Please note that all values here are machine-learned estimates of the indicated method's results, not actual calculations or measurements. Some random noise has been added.

Evaluating the interfacial segregation energy for one antimony atom in place of a host Ge atom at the interface between Bi (arsenic type) and Ge(100) (remark: an idealized interface) with ML-DFT-r2SCAN gives -0.8 eV.
For bismuth substituting for Ge at the Ge(110) face beneath a layer of VSi<sub>2</sub> (CrSi2 type) (remark: an idealized interface), ML-DFT-r2SCAN gives the best-site segregation energy (interface minus semiconductor interior) as -1.3 eV.
For reference, the ML-DFT-HSE06 cluster binding energy (isolated neutral vacancy and dopants minus the neutral cluster) for a vacancy whose nearest neighbours include two Se and two B in germanium (Ge) is about 5.0 eV.
If ML-DFT-r2SCAN is used for the Pt_i defect at the boundary between Si(100) and a film of Sn (remark: an idealized interface), the resulting bulk-to-interface segregation energy is -1.9 eV.
The relaxed adhesion energy (work per area to split the interface, minimized over which surface keeps the impurity) for B-terminated aluminium diboride-type TaB<sub>2</sub>(0001) coated with Tl(0001), with a sheet density of 5.4e14 oxygen atoms per cm² at the boundary (remark: this method has passed no lab check, and failed one on pairs that react), according to ML-r2SCAN+rVV10, is 1.09 J m-2.
Estimated E_bind (neutral pair from neutral constituents, > 0 is attractive) for the Ru_i–Cr_i complex in Si (ML-DFT-HSE06): about 1.2 eV.
ML-DFT-HSE06 predicts the binding energy (positive if they attract) (between neutral defects) for a molybdenum atom occupying an indium lattice site neighboring an iron interstitial defect in CuAu-I ordered In0.5Ga0.5As (modeled as an ordered alloy) to be 1.85 eV.
Our ML-DFT-HSE06 estimate of the association energy (> 0 is attractive) for neutral defects for Mn on Ge's site next to interstitial Ta in diamond-cubic Ge (Fd-3m) is 3.01 eV.
Turning to substitutional selenium at an interface site in the AuZn/Si(110) stack (remark: an idealized interface), the ML-DFT-r2SCAN segregation energy (energy change on moving the dopant from inside the semiconductor to its most stable interface site) amounts to -1.9 eV.
The value we adopt for the ML-DFT-r2SCAN dopant segregation energy (best interface site relative to the semiconductor interior, negative if the interface is preferred) of the tin-on-Si substitution sitting between the NiZn (relaxed from COD 1538139) film and the Si(100) surface (remark: an idealized interface) is -0.6 eV.
When the complex formed when the Mo_i defect joins a vacant site bordered by two S in substitutional positions in germanium is treated with ML-DFT-HSE06, the capture energy (drop in energy on adding one neutral interstitial to the neutral cluster) is about 2.1 eV.
The ML-DFT-r2SCAN data give the relaxed separation energy per unit area for Hf-terminated orthorhombic perovskite-type SrHfO<sub>3</sub>(101) covered first with 1/4 ML of carbon and then with W(110) (remark: not checked against measurements) as 0.9 J m-2.
